Calculated results with some random noise added

* polar orthorhombic HfO2 [Pca21], complex of one Sr atom in place of a host Hf atom and Y at a site normally held by Hf at nearest-neighbour separation: approximate HSE06 (-1/-3) level measured from the valence band maximum 1.72 eV
* α-Al2O3 [R-3c], Ge on the Al site next to a Zr_Al substitution: approximate HSE06 charge-neutral pair binding energy 2.54 eV